Surrogate-model predictions for real and hypothetical materials

crystal; space group; system; method; remark; result
Ti3V4Mo2; C2/m; -; ML-DFT-r2SCAN; -; formation energy -0.02 eV per atom
Sr₂Ag₂In; C2/c; -; ML-DFT-r2SCAN; -; estimated bandgap 0.00 eV
Ag₃₂SbO₁₆N₁₅S₈; P1; -; ML-DFT-r2SCAN; -; estimated bandgap 0.73 eV
Sb₂TeSe₂; R3m; -; ML-DFT-r2SCAN; -; electronic dielectric permittivity ε_el (r2SCAN meta-GGA) 26.1
Ag₂Cu₄F₉; C2/c; -; ML-DFT-PBEsol; -; formation energy -1.35 eV per atom
SnC15F64; P-43m; -; ML-rev-vdW-DF2; -; estimated bandgap 5.75 eV
Au in Cu at 400 K; -; -; ML-DFT-r2SCAN; -; free energy of grain boundary segregation -0.34 eV
Mg₃B₂N₄; R-3m; -; ML-DFT-r2SCAN; -; estimated bandgap 2.68 eV
Rb₄ZnTe₅; C2/c; -; ML-r2SCAN+rVV10; -; electron effective mass m* 0.63 m0
Sn₀.₁₂₅Ge₀.₈₇₅/Mg₀.₃₁₂₅Zn₀.₆₈₇₅Se heterojunction, coherently strained to (110)-oriented GaAs; -; -; ML-HSE06+SOC; this method failed a lab check; conduction band discontinuity ΔE_c (positive if higher in Zn₀.₆₈₇₅Mg₀.₃₁₂₅Se) 0.33 eV
Ni₃Sc/SiO₂; -; -; ML-DFT-r2SCAN; "a learned potential made the glass; this method failed a lab check"; effective work function (EWF) 3.88 eV
SrS (strontium sulphide); Fm-3m; vacant S site, defect formation energy minimized over growth conditions; ML-r2SCAN with HSE06 band edges; further charges may be stable; defect formation enthalpy with the Fermi energy at midgap -0.77 eV